Surrogate-model predictions

trigonal SrMg2As2 (0001)/cubic germanium (111) interface | ML-estimated r²SCAN+rVV10 | work of separation: 1.1 J/m²
C2/m Ga2O3(100) on Cmcm Sr3Sn2O7(100) | ML-estimated r²SCAN+rVV10 | work of separation: 0.87 J/m²